Surrogate-model predictions

ML-predicted HSE06 run on 4H-silicon carbide (P6_3mc), Ti–Ru defect pair (Ti_Si–Ru_Si) finished: binding energy (positive if they attract) (Ru_Si(+1) + Ti_Si(0) → Ru_Si–Ti_Si(+1)) = 0.2 eV
ML-estimated HSE06 run on alpha-alumina, vacancy–Br defect pair (V_Al–Br_O) finished: binding energy (positive if they attract) (Br_O(+1) + v_Al(+1) → Br_O–v_Al(+2)) = 3.24 eV
estimated HSE06 run on wurtzite aluminum nitride, P–Ag defect pair (P_N–Ag_Al) finished: binding energy (positive if they attract) (Ag_Al(0) + P_N(0) → Ag_Al–P_N(0)) = 1.94 eV
ML-predicted HSE06 run on zinc-blende ZnSe, Mn–Zr defect pair (Mn_i–Zr_Zn) finished: binding energy (positive if they attract) (Zr_Zn(+2) + Mn_i(+1) → Zr_Zn–Mn_i(+3)) = -0.51 eV
surrogate HSE06 run on c-silicon, Li–P defect pair (Li_i–P_Si) finished: binding energy (positive if they attract) (P_Si(+1) + Li_i(+1) + 2 e⁻ → P_Si–Li_i(0)) = -0.01 eV
estimated HSE06 run on hafnium oxide (Pca2_1), vacancy–Ag defect pair (V_Hf–Ag_Hf) finished: binding energy (positive if they attract) (Ag_Hf(-2) + v_Hf(-1) → Ag_Hf–v_Hf(-3)) = 0.9 eV
ML-estimated HSE06 run on cubic gallium arsenide, As–F defect pair (As_i–F_As) finished: binding energy (positive if they attract) (F_As(0) + As_i(-1) → F_As–As_i(-1)) = 2.08 eV
estimated HSE06 run on HZO (Pc), Mn–H defect pair (Mn_i–H_i), alloy in an ordered configuration finished: binding energy (positive if they attract) (H_i(-1) + Mn_i(-2) → H_i–Mn_i(-3)) = 0.25 eV
ML-HSE06 run on zinc-blende GaP (F-43m), Si on Ga's site next to interstitial O finished: binding energy (positive if they attract) (between neutral defects) = 0.32 eV
ML-HSE06 run on hexagonal gallium nitride, Ga–Ta defect pair (Ga_i–Ta_Ga) finished: binding energy (positive if they attract) (Fermi level at the conduction band's bottom) = 1.55 eV
ML-predicted HSE06 run on IGZO (P2/m), vanadium interstitial adjacent to a Be atom occupying an In lattice site, alloy in an ordered configuration finished: binding energy (positive if they attract) (Be_In(-1) + vanadium_i(+1) → Be_In–vanadium_i(0)) = 1.53 eV
ML-estimated HSE06 run on alpha-beryllium oxide, C–Fe defect pair (C_i–Fe_Be) finished: binding energy (positive if they attract) (Fe_Be(+1) + C_i(+2) → Fe_Be–C_i(+3)) = -1.13 eV
surrogate HSE06 run on monoclinic zirconia (P2_1/c), F–In defect pair (F_i–In_Zr) finished: binding energy (positive if they attract) (In_Zr(0) + F_i(0) → In_Zr–F_i(0)) = 1.46 eV
ML-HSE06 run on molybdenite (molybdenum disulfide) (P6_3/mmc), vanadium interstitial adjacent to the F interstitial finished: binding energy (positive if they attract) (Fermi level at the valence band's top) = 0.94 eV
ML-estimated HSE06 run on carbon (Fd-3m), Mn–Cl defect pair (Mn_i–Cl_C) finished: binding energy (positive if they attract) (Cl_C(0) + Mn_i(+1) → Cl_C–Mn_i(+1)) = 3.19 eV
estimated HSE06 run on zinc-blende InP (F-43m), Re on In's site next to interstitial Cl finished: binding energy (positive if they attract) (Fermi level at mid-gap) = 0.82 eV
estimated HSE06 run on h-boron nitride, Cr–As defect pair (Cr_i–As_N) finished: binding energy (positive if they attract) (As_N(0) + Cr_i(+1) → As_N–Cr_i(+1)) = 0.94 eV
surrogate HSE06 run on tungstenite (tungsten disulfide) (P6_3/mmc), Se–Re defect pair (Se_S–Re_W) finished: binding energy (positive if they attract) (Fermi level at mid-gap) = -0.11 eV
ML-estimated HSE06 run on bixbyite In2O3 (Ia-3), W on In's site next to interstitial Cr finished: binding energy (positive if they attract) (W_In(+3) + Cr_i(0) → W_In–Cr_i(+3)) = 0.44 eV
ML-estimated HSE06 run on cubic Sc2O3 (Ia-3), Ca on Sc's site next to F on O's site finished: binding energy (positive if they attract) (Ca_Sc(-1) + F_O(+1) → Ca_Sc–F_O(0)) = 0.54 eV
estimated HSE06 run on hexagonal germanium dioxide, Si–Nb defect pair (Si_Ge–Nb_Ge) finished: binding energy (positive if they attract) (between neutral defects) = 0.1 eV
ML-HSE06 run on cubic gallium antimonide, K–F defect pair (K_i–F_Sb) finished: binding energy (positive if they attract) (between neutral defects) = 0.98 eV
ML-estimated HSE06 run on B4 zinc oxide, Se–S defect pair (Se_O–S_O) finished: binding energy (positive if they attract) (S_O(0) + Se_O(0) → S_O–Se_O(0)) = -0.03 eV
ML-predicted HSE06 run on rhombohedral lanthanum aluminate, Li–Cl defect pair (Li_i–Cl_i) finished: binding energy (positive if they attract) (Fermi level at mid-gap) = 0.3 eV